Surrogate-model predictions

{"compound": "ZnSe", "space_group": "F-43m", "system": "Ag migration by the vacancy mechanism, zinc-blende, on Zn's site, paired with a vacancy of Zn, charge -1", "method": "ML-r2SCAN", "migration barrier [eV]": 1.41}
{"compound": "SiC", "space_group": "P63mc", "system": "As on the C site paired with a C vacancy carrying total charge +1, 4H", "method": "estimated r2SCAN", "migration enthalpy [eV]": 5.41}